# Properties predicted by machine learning for materials that may not exist (not calculations)

When LuZnPO in R-3m is calculated with ML-r2SCAN shifted to the HSE06 gap, the onset of direct absorption at 10 per μm is 3.44 eV.
We ran ML-r2SCAN+U+rVV10 shifted to the HSE06 gap on triclinic C12H24Br2N4NiO18Sr2 in P-1 and found that its onset of direct absorption at 10 per μm is 4.94 eV.
When K3Ni2SbO6 in P4/mmm is calculated with ML-r2SCAN+U shifted to the HSE06 gap, the onset of direct absorption at 10 per μm is 4.87 eV.
When monoclinic LaNa2IO6 in P2_1/c is calculated with ML-r2SCAN shifted to the HSE06 gap, the onset of direct absorption at 10 per μm is 5.69 eV.
When Sr3Lu2Nb2Se3O20 in I-42d is calculated with ML-r2SCAN shifted to the HSE06 gap, the onset of direct absorption at 10 per μm is 5.69 eV.
We ran ML-r2SCAN shifted to the HSE06 gap on triclinic Ti3MgLa2Sr2O12 in P1 and found that its onset of direct absorption at 10 per μm is 4.48 eV.
When tetragonal Bi6Mg2Se11 in I4/m is calculated with ML-r2SCAN+rVV10 shifted to the HSE06 gap, the onset of direct absorption at 10 per μm is 1.95 eV.
When rhombohedral AcRbO2 in R-3m is calculated with ML-r2SCAN+rVV10 shifted to the HSE06 gap, the onset of direct absorption at 10 per μm is 5.39 eV.
When orthorhombic AlLiNa2P2 in Ibam is calculated with ML-r2SCAN shifted to the HSE06 gap, the onset of direct absorption at 10 per μm is 3.34 eV.
We ran ML-r2SCAN shifted to the HSE06 gap on monoclinic Cu2In3CeNa2S7 in C2/m and found that its onset of direct absorption at 10 per μm is 3.57 eV.
When monoclinic ordered Cd0.5Mg0.5O in P2_1 is calculated with ML-r2SCAN shifted to the HSE06 gap, the onset of direct absorption at 10 per μm is 3.45 eV.
When monoclinic InBa3P3 in P2_1/c is calculated with ML-r2SCAN+rVV10 shifted to the HSE06 gap, the onset of direct absorption at 10 per μm is 2.29 eV.